| Formula | Symmetry | System | Method | Remark | Result |
|---|---|---|---|---|---|
| CuTlSb | Pnma, #62 | - | ML-DFT-HSE06 | - | estimated bandgap energy 0.0 eV |
| AgCoSi<sub>2</sub>O<sub>6</sub> | C2/c, #15 | - | ML-DFT-r2SCAN | - | electron band mass 18 m0 |
| film of Sc<sub>5</sub>Ge<sub>3</sub>(10-10) on Ca<sub>2</sub>ZnN<sub>2</sub>(110) | - | - | ML-r²SCAN+rVV10 | this method failed a lab check | ideal work of separation 2.1 J/m² |
| YAgSeS | P2<sub>1</sub>, #4 | Se<sub>S</sub>, at the defect's most favorable μ limit | ML-r²SCAN+rVV10 with HSE06 band edges | further charges may be stable | formation energy for E<sub>F</sub> in the middle of the band gap 0.1 eV |